Learned estimates of DFT results for known or invented materials (not calculations)

When the zirconia–Cd3Tl interface, with 2 interfacial O atoms per nm² is calculated with ML-r2SCAN (remark: a learned potential made the glass), the unrelaxed W_sep is 1.79 J/m^2.